Output of a DFT surrogate (not calculations)

* Ru3AlGa4 (Pmmm): ML-DFT-r2SCAN imaginary part of the dielectric constant due to interband transitions at 3 eV 11.4
* YRh₂Al (P4/mmm): ML-DFT-r2SCAN imaginary part of the dielectric constant due to interband transitions at 3 eV 12.1
* Ge₂CoRh (Fm3̄m): ML-DFT-r2SCAN imaginary part of the dielectric constant due to interband transitions at 3 eV 15.1
* Zr₂Rh₉Be₆ (P6/mmm): ML-DFT-r2SCAN imaginary part of the dielectric constant due to interband transitions at 3 eV 13.9
* AcV₂Ir₉ (R3̄m): ML-DFT-r2SCAN imaginary part of the dielectric constant due to interband transitions at 3 eV 22.9
* Ca₂Mg₆Si₃ (P6̄2m): ML-DFT-r2SCAN imaginary part of the dielectric constant due to interband transitions at 3 eV 19.3
* LaFe₂Cu₂RhAu₁₁ (Pmmm): ML-DFT-r2SCAN imaginary part of the dielectric constant due to interband transitions at 3 eV 11.1
* Zn₅Ru₆ (C2/m): ML-DFT-r2SCAN imaginary part of the dielectric constant due to interband transitions at 3 eV 20.5
* Ba5Al5As (P-6m2): ML-DFT-r2SCAN imaginary part of the dielectric constant due to interband transitions at 3 eV 13.6
* Na6InTe2Au2 (P63/m): ML-r2SCAN+rVV10 imaginary part of the dielectric constant due to interband transitions at 3 eV 5.68
* Zr₅Al₂Sn (I4/mcm): ML-DFT-r2SCAN imaginary part of the dielectric constant due to interband transitions at 3 eV 12.0
* CaAuPtIn (Amm2): ML-DFT-r2SCAN imaginary part of the dielectric constant due to interband transitions at 3 eV 9.6
* Ag₃In₈Ga (C2): ML-DFT-r2SCAN imaginary part of the dielectric constant due to interband transitions at 3 eV 6.63
* Y₆Mn₃Al₁₂CoIr₁₁Pt (P4/mmm): ML-DFT-r2SCAN imaginary part of the dielectric constant due to interband transitions at 3 eV 13.3
* Zr₂Pt₆C (Fm3̄m): ML-DFT-r2SCAN imaginary part of the dielectric constant due to interband transitions at 3 eV 24.1
* Ti₉MgAu₂ (P4/mmm): ML-DFT-r2SCAN imaginary part of the dielectric constant due to interband transitions at 3 eV 13.2
* Y₂TlFe₉ (P4/mmm): ML-DFT-r2SCAN imaginary part of the dielectric constant due to interband transitions at 3 eV 13.5
* Ba₂Au₂In₆Si₃ (I4mm): ML-DFT-r2SCAN imaginary part of the dielectric constant due to interband transitions at 3 eV 15.9
* Ba₅Ga₉Sn₃Rh₁₈ (P3̄m1): ML-DFT-r2SCAN imaginary part of the dielectric constant due to interband transitions at 3 eV 10.1
* Hf₂PdZn₁₆ (R3m): ML-DFT-r2SCAN imaginary part of the dielectric constant due to interband transitions at 3 eV 22.4
* MgZrAgZn (Pmmm): ML-DFT-r2SCAN imaginary part of the dielectric constant due to interband transitions at 3 eV 11.2
* Hf₂Ni₂Pd₂InSc (P4̄m2): ML-DFT-r2SCAN imaginary part of the dielectric constant due to interband transitions at 3 eV 11.0
* Cu₃Zr₄O₁₂ (Im3̄): ML-DFT-r2SCAN imaginary part of the dielectric constant due to interband transitions at 3 eV 2.42
* CaNiGa₄ (Cmcm): ML-DFT-r2SCAN imaginary part of the dielectric constant due to interband transitions at 3 eV 13.6